Surrogate-model predictions

Q: What does ML-estimated HSE06 give for mobile interstitial F in the +1 charge state in bulk 2H-MoS2?
A: The hopping barrier for long-range diffusion is 1.65 eV.

Q: What does surrogate HSE06 give for interstitial lithium beside molybdenum substituting for titanium in anatase TiO2?
A: The binding energy (positive if they attract) (Mo_Ti(+1) + Li_i(+1) → Mo_Ti–Li_i(+2)) is -0.1 eV.

Task: estimate the surrogate HSE06 result for the Hf interstitial carrying total charge +4 in CaF2 (fluorite-type).
Answer: migration barrier 2.52 eV

Q: What does ML-HSE06 give for O_C + V_C complex in charge state 0 in SiC (F-43m) (3C)?
A: The migration barrier is 4.02 eV.